Estimated by a model fitted to DFT

[ML-estimated r2SCAN+rVV10] monoclinic BiVO4(110) with a hexagonal Cd(0001) overlayer (remark: this method failed a lab check: work of separation): ideal work of separation (W_sep) = 0.6 J/m2
[ML-estimated r2SCAN+rVV10] orthorhombic LaYO3(100) with an orthorhombic Cu2GeTe3(010) overlayer (remark: this method failed a lab check: work of separation): ideal work of separation (W_sep) = 1 J/m2
[ML-estimated r2SCAN+rVV10] cubic ZnTe(100) with a body-centered cubic V(100) overlayer (remark: this method failed a lab check: work of separation): ideal work of separation (W_sep) = 2.2 J/m2
[ML-estimated r2SCAN+rVV10] cubic ScAl3(111) with a cubic YPt3(111) overlayer: ideal work of separation (W_sep) = 3.9 J/m2
[ML-estimated r2SCAN+rVV10] face-centered cubic Rh(100) with a tetragonal Zr5Te4(110) overlayer: ideal work of separation (W_sep) = 2.7 J/m2
[ML-estimated r2SCAN+rVV10] P6222 NbSi2(0001) on Fm-3m Pd(110): ideal work of separation (W_sep) = 4.3 J/m2